Calculated results with some random noise added

Formula & Symmetry & System & Functional & Remark & Result \\
\hline
monoclinic HfO2 & - & nearest-neighbour pair of the Ti-on-Hf substitution and the Lu_Hf substitutional defect & approximate HSE06 & - & E(0/-1) − E_VBM 0.24 eV \\
fcc Rh & - & vacancy-mediated Pd_Rh (V_Rh partner) & approximate r2SCAN & - & migration enthalpy (in all three dimensions) 1.63 eV \\
anatase TiO2 & - & Al on Ti's site next to F on O's site & approximate HSE06 & - & +1/0 thermodynamic level (from VBM) 1.03 eV \\
Ge-I & - & In on Ge's site next to S on Ge's site & approximate HSE06 & a level of In_Ge–S_Ge(-1) may be missing & position of the 0/-1 level above the VBM 0.77 eV \\
α-Al2O3 & - & single N atom replacing O adjacent to Cu at an interstitial site & approximate HSE06 & the host may rearrange around N_O–Cu_i(-2); the host may rearrange around Cu_i(-1) & binding energy of the pair in charge state -2 0.12 eV \\
rutile SnO2 & P42/mnm & complex of Al in place of one Sn atom and N replacing an O atom & approximate HSE06 & the host may rearrange around Al_Sn–N_O(0) & binding energy with pair and constituents neutral 0.42 eV \\
zinc-blende GaAs & - & single Se atom replacing As in the first coordination shell of the B-on-Ga substitution & approximate HSE06 & - & neutral-state association energy -0.28 eV \\
diamond cubic Si & - & Zn_Si-Li_i complex & approximate HSE06 & - & pair binding energy for a Fermi level at the valence band's top 0.18 eV \\
α-quartz SiO2 & P3221 & nearest-neighbour configuration of a single O vacancy and P occupying one Si site & approximate HSE06 & - & binding energy (positive if they attract) (between neutral defects) 1.34 eV \\
2H-WSe2 & P63/mmc & N substituting for Se next to Nb at a W site & approximate HSE06 & - & transition level below conduction band (0/-1) 1.09 eV \\
monoclinic ZrO2 & - & Si on Zr's site next to Ta on Zr's site & approximate HSE06 & - & pair binding energy (Si_Zr(0) + Ta_Zr(+1) → Si_Zr–Ta_Zr(+1)) 0.15 eV \\
4H-SiC & - & V_Si-H_i pair & approximate HSE06 & v_Si–H_i can rearrange into a lower defect; v_Si can rearrange into a lower defect & complex binding energy, v_Si(-1) + H_i(+1) → v_Si–H_i(0) 4.1 eV \\
ZnS & - & 0 state of Ar atom at an interstitial site, zinc-blende & approximate r2SCAN & The lowest form's or the saddle's largest moves, in the smaller cell and then in HSE06, add up to over 0.8 Å, so HSE06's value is less sure & migration enthalpy (in all three dimensions) 0.13 eV \\
β-Ga2O3 & C2/m & In_Ga-In_Ga complex & approximate HSE06 & - & binding energy of the pair in charge state 0 -0.29 eV \\
fcc Pt & - & Zr on the Pt site paired with a Pt vacancy & approximate r2SCAN & - & kinetic barrier to long-range diffusion (in all three dimensions) 1.1 eV \\
HfSiO4 & I41/amd & La_Hf-Si_Hf pair & approximate HSE06 & - & binding energy for all-neutral constituents 0.58 eV \\
MgO & Fm-3m & complex of a B atom occupying a Mg site and N on the O site & approximate HSE06 & - & binding energy for all-neutral constituents 5.39 eV \\
rhombohedral LaAlO3 & - & substitutional F on the O sublattice next to N on the O site & approximate HSE06 & the host may rearrange around F_O–N_O(+2) & +2/+1 thermodynamic level (from VBM) 1.27 eV \\
α-GaN & - & Zn occupying one Ga site in the first coordination shell of the Mg-on-Ga substitution & approximate HSE06 & - & energy released by the reaction Mg_Ga(-1) + Zn_Ga(-1) → Mg_Ga–Zn_Ga(-2) -0.42 eV \\
wurtzite ZnO & - & S-on-O substitution and a single Cu atom replacing Zn on neighbouring sites & approximate HSE06 & Cu_Zn–S_O can rearrange into a lower defect & binding energy with the Fermi level at the conduction band's bottom -0.02 eV \\
HfZrO4 & Pc & single Mg atom replacing Hf with the Sr_Hf substitutional defect as its nearest neighbour, an ordered alloy & approximate HSE06 & the host may rearrange around Mg_Hf–Sr_Hf(+1) & thermodynamic charge transition level (+1/0) from the valence band 0.83 eV \\
AlN & - & N-site C with an adjacent N vacancy [0], wurtzite & approximate r2SCAN & - & hopping barrier for long-range diffusion (within the (0 0 1) plane) 4.46 eV \\
hexagonal La2O3 & P-3m1 & complex of yttrium in place of one lanthanum atom and substitutional zirconium on the lanthanum sublattice & approximate HSE06 & - & transition level above valence band (+1/-1) 4.28 eV \\
bixbyite Y2O3 & - & Si_Y substitution beside Ge replacing an Y atom & approximate HSE06 & the host may rearrange around Ge_Y–Si_Y(+4) & ε(+4/+3) referenced to the valence band edge 0.55 eV \\
CuAu-type InGaAs2 & - & Si_Ga substitutional defect adjacent to Be at a site normally held by Ga, an ordered alloy & approximate HSE06 & Be_Ga–Si_Ga(0) can rearrange into a lower defect & binding energy in the neutral charge state 1.64 eV \\
TiN & Fm-3m & substitutional Nb on the Ti sublattice diffusing with a Ti vacancy, rock-salt & approximate r2SCAN & - & energy barrier for diffusion (excluding formation) (in all three dimensions) 4.76 eV \\
crystalline InGaZnO4, with Ga and Zn ordered in rows & - & Li in place of one Zn atom next to a missing Zn atom & approximate HSE06 & - & ε(-2/-3) above the valence band maximum 1.63 eV \\
zircon (ZrSiO4) & - & La at a site normally held by Zr paired with the V_O defect at nearest-neighbour distance & approximate HSE06 & - & complex binding energy, La_Zr(0) + v_O(+2) → La_Zr–v_O(+2) 0.73 eV \\
C & Fd-3m & one Ge atom in place of a host C atom paired with C at an interstitial site at nearest-neighbour distance & approximate HSE06 & - & pair binding energy for a Fermi level at the valence band's top 1.13 eV \\
bulk hexagonal BN & - & Zn in interstitial configuration with charge +2 & approximate r2SCAN & - & migration barrier (within the (0 0 1) plane) 0.3 eV \\
c-In2O3 & - & 1NN complex of the V_O defect with the In vacancy & approximate HSE06 & the host may rearrange around v_In–v_O(+3); the host may rearrange around v_In(+1) & pair binding energy (v_In(+1) + v_O(+2) → v_In–v_O(+3)) 0.55 eV \\
cubic InP & F-43m & Se substituting for P next to an In vacancy & approximate HSE06 & Se_P–v_In can rearrange into a lower defect; v_In can rearrange into a lower defect & pair binding energy for a Fermi level at the conduction band's bottom 1.77 eV \\